None of the values below was calculated or measured; each is a machine-learned estimate of what the named method would yield. Some random noise has been added.

Within the ML-predicted r2SCAN+rVV10 approximation, the film-substrate work of separation (including relaxation, with the impurity remaining on the surface where it is more stable) for an overlayer of In(101) on Hf-ended HfB2(0001) (aluminium diboride structure) with an amount of Mn equivalent to 3/4 ML at the buried interface (remark: this method has passed no lab check, and failed one on pairs that react) takes the value 2.7 J/m².
In the case of vanadium at an interstitial site at the interface that Si(110) forms with ZrSi2 (remark: an idealized interface), the segregation energy from ML-predicted r2SCAN is -2.1 eV.
The ML-predicted r2SCAN result for the relaxed separation energy per unit area of the Tl(0001)/Ti-ended Ti2AlN(0001) (211 MAX structure) boundary decorated with 3.0 S atoms per square nanometre (remark: not checked against measurements) is 1.1 J/m².
At the ML-predicted HSE06 level, the defect-defect binding energy for SiGe, ordered as zinc blende (the real alloy is random) containing Sc substituting for Si and Cu substituting for Si as nearest neighbours (remark: all defects neutral) is 0.68 eV.
